Surrogate-model predictions

Q: What does surrogate r2SCAN+rVV10 give for tetragonal TiSb₂(101)/AlB2-type YSi₂(101̄0)?
A: The work of separation is 1.38 J/m2.

Task: estimate the surrogate r2SCAN+rVV10 result for cubic YbHg(110)/hexagonal GaN(112̄0) (remark: this method failed a lab check: work of separation).
Answer: work of separation 1.63 J/m2

Q: What does surrogate r2SCAN+rVV10 give for tetragonal Ta₂B(001)/cubic ZnGa₂O₄(100) (remark: this method failed a lab check: work of separation)?
A: The work of separation is 4.26 J/m2.

Q: What does surrogate r2SCAN+rVV10 give for a Ba(110)/CaMoO₄(112) stack (remark: this method failed a lab check: a work of adhesion's change between two substrates)?
A: The work of separation is 1.29 J/m2.

Task: estimate the surrogate r2SCAN+rVV10 result for Fm-3m TbTe(100) on Fm-3m ZrC(100).
Answer: work of separation 1.04 J/m2

Q: What does surrogate r2SCAN+rVV10 give for tetragonal FePd(001)/cubic Cu₃Au(100)?
A: The work of separation is 4.53 J/m2.

Task: estimate the surrogate r2SCAN+rVV10 result for an AgMg(110)/V-terminated V₃Si(111) stack (remark: this method has passed no lab check, and failed one on pairs that react).
Answer: work of separation 2.52 J/m2

Task: estimate the surrogate r2SCAN+rVV10 result for β-WP₂(010)/tetragonal Sn(100).
Answer: work of separation 1.16 J/m2

Task: estimate the surrogate r2SCAN+rVV10 result for tetragonal MnIr(110)/α-Ti₂Se(010).
Answer: work of separation 3.96 J/m2

Task: estimate the surrogate r2SCAN+rVV10 result for tetragonal Ti₅Se₄(110)/tetragonal VNi₃(001).
Answer: work of separation 2.24 J/m2

Task: estimate the surrogate r2SCAN+rVV10 result for hexagonal Ho(0001)/rhombohedral B₆As(101̄1) (remark: this method failed a lab check: work of separation).
Answer: work of separation 3.93 J/m2

Q: What does surrogate r2SCAN+rVV10 give for cubic LaZn(100)/rhombohedral CuAlO₂(011̄2) (remark: this method failed a lab check: work of separation)?
A: The work of separation is 1.32 J/m2.

Task: estimate the surrogate r2SCAN+rVV10 result for trigonal Co₂AlSi₂(0001)/rock-salt LiF(100) (remark: this method failed a lab check: work of separation).
Answer: work of separation 0.31 J/m2

Q: What does surrogate r2SCAN+rVV10 give for α-Ta(100)/cubic ScN(100) (remark: this method failed a lab check: work of separation)?
A: The work of separation is 4.09 J/m2.

Task: estimate the surrogate r2SCAN+rVV10 result for Pm-3m YPd3(111) on P63/mmc Hf(10-11).
Answer: work of separation 3.67 J/m2

Q: What does surrogate r2SCAN+rVV10 give for α-W(100)/cubic CoSi(100)?
A: The work of separation is 5.19 J/m2.

Task: estimate the surrogate r2SCAN+rVV10 result for orthorhombic IrGe(011)/orthorhombic Te₂SO₇(010) (remark: this method failed a lab check: work of separation).
Answer: work of separation 0.32 J/m2

Task: estimate the surrogate r2SCAN+rVV10 result for P-3m1 Co2AlSi2(01-11) on Pm-3m SrTl(111).
Answer: work of separation 1.7 J/m2

Task: estimate the surrogate r2SCAN+rVV10 result for α-Pt₂Si(100)/hexagonal BaAg₅(0001).
Answer: work of separation 2.37 J/m2

Q: What does surrogate r2SCAN+rVV10 give for an Os(0001)/Co-terminated CoSi(111) stack (remark: this method has passed no lab check, and failed one on pairs that react)?
A: The work of separation is 4.07 J/m2.

Q: What does surrogate r2SCAN+rVV10 give for L12 VIr₃(111)/CsCl-type YbIn(110)?
A: The work of separation is 3.33 J/m2.

Task: estimate the surrogate r2SCAN+rVV10 result for R-3m BaTiF6(11-20) on Fm-3m Mg2Sn(111).
Answer: work of separation 0.64 J/m2

Q: What does surrogate r2SCAN+rVV10 give for hexagonal Hf(101̄0)/cubic Ni₃Ge(100)?
A: The work of separation is 5.39 J/m2.

Task: estimate the surrogate r2SCAN+rVV10 result for cubic SrTl(111)/hexagonal WN(101̄2).
Answer: work of separation 2.38 J/m2

Task: estimate the surrogate r2SCAN+rVV10 result for hexagonal Sr(101̄1)/orthorhombic Fe₃C(010).
Answer: work of separation 1.8 J/m2

Task: estimate the surrogate r2SCAN+rVV10 result for orthorhombic SiSe₂(010)/cubic CsF(100).
Answer: work of separation 0.17 J/m2

Q: What does surrogate r2SCAN+rVV10 give for tetragonal ZrSiS(001)/orthorhombic AgCuS(010) (remark: this method failed a lab check: work of separation)?
A: The work of separation is 0.6 J/m2.

Q: What does surrogate r2SCAN+rVV10 give for a Sr(111)/AlN(101̄0) stack (remark: this method failed its lab check)?
A: The work of separation is 1.56 J/m2.

Q: What does surrogate r2SCAN+rVV10 give for trigonal Ti₆O(0001)/orthorhombic GeSe(100) (remark: this method failed a lab check: work of separation)?
A: The work of separation is 2.98 J/m2.

Q: What does surrogate r2SCAN+rVV10 give for Pt3Sn(111) on LiYF4(101) (scheelite structure) (remark: this method failed a lab check: a work of adhesion's change between two substrates)?
A: The work of separation is 0.47 J/m2.

Q: What does surrogate r2SCAN+rVV10 give for AlB2-type YSi₂(101̄1)/rhombohedral B₆P(011̄2) (remark: this method failed a lab check: work of separation)?
A: The work of separation is 2.23 J/m2.

Task: estimate the surrogate r2SCAN+rVV10 result for hexagonal TiB₂(101̄1)/orthorhombic Pd₃S(001).
Answer: work of separation 3.39 J/m2